Calculated results with some random noise added

Task: estimate the approximate r2SCAN result for the -1 state of the Ga_Ca-V_Ca pair in CaF2 (fluorite-type).
Answer: migration barrier (in all three dimensions) 1.26 eV

Q: What does approximate r2SCAN give for As on interstitial sites in charge state +1 in SiC (F-43m) (3C, unpaired electrons: 2) (remark: If the spin changes on the way, to 0 unpaired electrons, the barrier in r2SCAN could be as low as 3.18 eV; If the spin changes on the way, to 0 unpaired electrons, the barrier in HSE06 could be as low as 3.10 eV)?
A: The long-range migration barrier (in all three dimensions) is 3.56 eV.